crystal; symmetry; system; functional; result
KRb4Li3Ir2O8; P4/mmm; -; ML-DFT (r2SCAN); E_f -1.48 eV atom⁻¹
cadmium aluminum selenide; I4̄; (100) slab; ML-DFT (r2SCAN); specific surface energy 0.57 J/m^2
NaYbP2S6; P-1; -; ML-hybrid DFT (HSE06); estimated bandgap 1.65 eV
HfB₂/CdSe(0001̄) Schottky contact; -; -; ML-DFT (r2SCAN); γ_int 0.78 J/m^2